Surrogate-model predictions

A complex of an extra, interstitial Co atom and an extra, interstitial H atom in wurtzite AlN (P63mc) was studied in estimated HSE06 (remark: shallow levels aren't counted), where its ε(+3/+2) measured down from the conduction band edge equals 4.84 eV.
La on Hf's site next to interstitial Ni in monoclinic HfO2 (P21/c) was studied in estimated HSE06, where its complex binding energy, La_Hf(-1) + Ni_i(0) → La_Hf–Ni_i(-1) equals 0.35 eV.
Within estimated HSE06, the nearest-neighbour pair of Re at a site normally held by Si and Be at a site normally held by Hf in HfSiO4 (I41/amd) (remark: shallow levels aren't counted) is found to have a -1/-2 charge-state transition energy above the VBM of 5.1 eV.
A single Fe interstitial adjacent to Mg on the Zn sublattice in ZnTe (F-43m) was studied in estimated HSE06, where its binding energy when E_F lies at mid-gap equals 0.14 eV.
Within ML-predicted HSE06, Al on Zr's site next to W on Zr's site in monoclinic ZrO2 (P21/c) is found to have a binding energy with pair and constituents neutral of 3 eV.
Within ML-estimated HSE06, the Fe_i defect as a nearest neighbour of a single P atom replacing N in wurtzite GaN is found to have a reaction energy gain for P_N(0) + Fe_i(+3) → P_N–Fe_i(+3) of 0.53 eV.
The As_La substitutional defect paired with Y occupying one Al site at nearest-neighbour distance in rhombohedral perovskite LaAlO3 was studied in estimated HSE06, where its fixed-charge binding energy for As_La(-2) + Y_Al(0) → As_La–Y_Al(-2) equals 0.55 eV.
Within ML-predicted HSE06, Sr at a site normally held by Si directly beside P on the Si sublattice in alpha-quartz SiO2 (P3221) (remark: shallow levels aren't counted) is found to have a transition level above valence band (+1/0) of 1.66 eV.
Within estimated HSE06, one Sc atom in place of a host C atom and the B_C substitutional defect side by side in C (Fd-3m) is found to have a binding energy of the pair in charge state 0 of 2.22 eV.
A Cl_C substitution paired with titanium at a silicon site in 4H-SiC was studied in ML-estimated HSE06, where its binding energy (positive if they attract) (Cl_C(-1) + Ti_Si(0) → Cl_C–Ti_Si(-1)) equals 1.51 eV.
Within estimated HSE06, N atom at an interstitial site [-1] in Al2O3 (corundum) is found to have a migration barrier of 1.91 eV.
Within ML-predicted HSE06, the +3 state of interstitial Co in InGaZnO4 (P2/m) (ordered crystalline) is found to have an activation energy for migration of 1.15 eV.